Neither calculated nor measured, every value below is a machine-learned model's estimate of what the named method would find. Some random noise has been added.

Within ML-predicted r2SCAN, the segregation energy (dopant energy at the best interface site minus that inside the semiconductor) for the V3Ge/Si(111) interface with a single H interstitial (remark: an idealized interface) comes to -0.9 eV.
In this work, the binding energy for CeO2 containing Zr substituting for Ce and the Fe_i defect as nearest neighbours (remark: all defects neutral) at the ML-predicted HSE06 level is about 1.3 eV.
Result for Y occupying one Si site and O substituting for Ge in adjacent positions in the SiGe lattice, ML-predicted HSE06 level, neutral-state binding energy: about 3.58 eV.
Method: ML-predicted HSE06; property: defect-defect binding energy; structure: the 1NN complex of one Mn atom in an interstitial position with the Ba_Ge substitutional defect in SiGe, ordered as zinc blende (the real alloy is random) (remark: all defects neutral); value: about 2.4 eV.
Property: pair binding energy (energy of the isolated neutral defects minus that of the neutral pair); system: Ge containing substitutional vanadium on the Ge site and one O atom in an interstitial position as nearest neighbours; ML-predicted HSE06 value: 1.8 eV.
The value we adopt for the ML-predicted r2SCAN segregation energy (negative when the best interface site is more stable than a site inside the semiconductor) of TaSi2 on SiGe(110) with the Li_i defect at the interface (remark: an idealized interface) is -1.0 eV.
For a system consisting of Fe at an interstitial site immediately neighbouring the Na_i defect in bixbyite Y2O3, the ML-predicted HSE06 defect-pair binding energy (all species neutral, positive for attraction) is 0.6 eV.
Next is the first-neighbour pair formed by substitutional F on the O site and the Na-on-Ce substitution in CeO2 (Fm-3m), where ML-predicted HSE06 puts the association energy (energy released on pairing, with all species neutral) at 3.33 eV.
